amorphous SiO2/HfO2 with a mixed-oxide dipole layer (75% Mo, 25% Po)
functional: ML-r²SCAN
remark: a learned potential made the glass; this method failed a lab check; the HfO2 is largely crystalline
threshold shift: -0.629 V

amorphous SiO2/HfO2 with a mixed-oxide dipole layer (75% Te, 25% Tl)
functional: ML-r²SCAN
remark: a learned potential made the glass; this method failed a lab check; the HfO2 is largely crystalline
threshold shift: -0.972 V

amorphous SiO2/HfO2 with a mixed-oxide dipole layer (75% Lu, 25% N)
functional: ML-r²SCAN
remark: a learned potential made the glass; this method failed a lab check; the HfO2 is largely crystalline
threshold shift: -0.278 V

amorphous SiO2/HfO2 with a mixed-oxide dipole layer (50% C, 50% Gd)
functional: ML-r²SCAN
remark: a learned potential made the glass; this method failed a lab check; the HfO2 is largely crystalline
threshold shift: -0.480 V

amorphous SiO2/HfO2 with a mixed-oxide dipole layer (50% Cs, 50% Tm)
functional: ML-r²SCAN
remark: a learned potential made the glass; this method failed a lab check; the HfO2 is largely crystalline
threshold shift: -1.106 V

amorphous SiO2/HfO2 with a mixed-oxide dipole layer (50% Po, 50% Sc, 3.6×10¹⁴ cations/cm²)
functional: ML-r²SCAN
remark: a learned potential made the glass; this method failed a lab check; the HfO2 is largely crystalline
threshold shift: -0.685 V

amorphous SiO2/HfO2 with an oxide layer of 75% Ba and 25% Po
functional: ML-r²SCAN
remark: a learned potential made the glass; this method failed a lab check; the HfO2 is largely crystalline
threshold shift: -1.342 V

amorphous SiO2/HfO2 with a mixed-oxide dipole layer (50% Nd, 50% Sn)
functional: ML-r²SCAN
remark: a learned potential made the glass; this method failed a lab check; the HfO2 is largely crystalline
threshold shift: -0.314 V

a-SiO2/a-HfO2 interface with RaO_x interlayer (Ra dose 3.6×10¹⁴ cm⁻²)
functional: ML-r²SCAN
remark: a learned potential made the glass; this method failed a lab check; the HfO2 is largely crystalline
threshold shift: -1.120 V

amorphous SiO2/HfO2 with a mixed-oxide dipole layer (50% B, 50% W)
functional: ML-r²SCAN
remark: a learned potential made the glass; this method failed a lab check; the HfO2 is largely crystalline
threshold shift: -0.211 V

amorphous SiO2/HfO2 with an oxide layer of Ti
functional: ML-r²SCAN
remark: a learned potential made the glass; this method failed a lab check; the HfO2 is largely crystalline
threshold shift: -0.090 V

amorphous SiO2/HfO2 with a mixed-oxide dipole layer (75% Dy, 25% B)
functional: ML-r²SCAN
remark: a learned potential made the glass; this method failed a lab check; the HfO2 is largely crystalline
threshold shift: -0.310 V

amorphous SiO2/HfO2 with an oxide layer of Ce
functional: ML-r²SCAN
remark: a learned potential made the glass; this method failed a lab check; the HfO2 is largely crystalline
threshold shift: -0.486 V

amorphous SiO2/HfO2 with an oxide layer of 75% Tb and 25% Rb
functional: ML-r²SCAN
remark: a learned potential made the glass; this method failed a lab check; the HfO2 is largely crystalline
threshold shift: -0.819 V

amorphous SiO2/HfO2 with a mixed-oxide dipole layer (75% Te, 25% Sc)
functional: ML-r²SCAN
remark: a learned potential made the glass; this method failed a lab check; the HfO2 is largely crystalline
threshold shift: -0.703 V

amorphous SiO2/HfO2 with an oxide layer of 50% In and 50% V
functional: ML-r²SCAN
remark: a learned potential made the glass; this method failed a lab check; the HfO2 is largely crystalline
threshold shift: -0.144 V